Rough figures, taken from calculations and perturbed at random

- m-HfO$_2$, sulfur–hydrogen defect pair (S$_{O}$–H$_{i}$): approximate hybrid DFT (HSE06) (remark: S_O–H_i(+7) is lower with its parts further apart; S_O–H_i(+7) may not be converged; S_O–H_i(+5) may not be converged; a level of S_O–H_i may be missing) (5+/7+) CTL above the VBM 0.73 eV